formula & symmetry & theory & remark & result \\
\hline
Be$_2$NiBS$_4$ & Pmn2$_1$ & ML-r2SCAN & - & E$_{form}$ -0.8 eV per atom \\
Sc$_2$Sm$_2$SiO$_8$ & P$\bar{1}$ & ML-r2SCAN+D4 & - & total (electronic + ionic) dielectric constant 17 \\
C$_8$H$_7$CuF$_3$N$_4$O$_4$S & Cc & ML-r2SCAN+rVV10 & without LO-TO splitting & highest Γ-point phonon frequency 3426 1/cm \\
PtSn deposited on GaN(0001) & - & ML-r2SCAN & - & interfacial energy 1.6 J/m2 \\